Surrogate-model predictions

Q: What does estimated r²SCAN+rVV10 give for Y3Ge5(011) (Fdd2) on a NaCl(100) (Fm-3m) substrate (remark: this method failed a lab check: work of separation)?
A: The work of separation is 0.56 J/m².